Estimated by a model fitted to DFT

Within estimated DFT-HSE06, diffusion of Ga-site Sr via Ga vacancies in Ga2O3 (C2/m) (β-phase, -4 charge state) is found to have a migration barrier of 2.38 eV.

Within ML-estimated DFT-HSE06, the N_O–Ga_Y complex in cubic Y2O3 (Ia-3) is found to have a binding energy Eb for Ga_Y× + N_O′ ⇌ (Ga_Y-N_O)′ (isolated defects minus complex) of 0.57 eV.

Within estimated DFT-HSE06, the Sc_Be–Sc_Be complex in wurtzite BeO is found to have a binding energy Eb for Sc_Be′ + Sc_Be′ ⇌ (Sc_Be-Sc_Be)′′ (isolated defects minus complex) of 1.41 eV.

Within estimated DFT-r2SCAN, diffusion of Ni-site Ag via Ni vacancies in NiSi (Pnma) (orthorhombic) is found to have a migration barrier of 2.57 eV.

The Nb_Hf–In_Hf complex in m-HfO2 was studied in estimated DFT-HSE06, where its binding energy Eb for In_Hf′ + Nb_Hf• ⇌ (In_Hf-Nb_Hf)× (isolated defects minus complex) equals 0.34 eV.

Within ML-DFT-HSE06, a vacancy of Si next to interstitial Fe in 3C-SiC (F-43m) is found to have a binding energy Eb for V_Si′ + Fe_i• ⇌ (V_Si-Fe_i)× (isolated defects minus complex) of 3.44 eV.

Within ML-DFT-HSE06, the Zn_Al–La_Al complex in θ-Al2O3 (C2/m) is found to have a binding energy Eb for La_Al× + Zn_Al′ ⇌ (La_Al-Zn_Al)′ (isolated defects minus complex) of 0.12 eV.

Within ML-DFT-HSE06, diffusion of Ca-site Si via Ca vacancies in CaF2 (Fm-3m) (fluorite-type, -2 charge state) is found to have a migration barrier of 1.61 eV.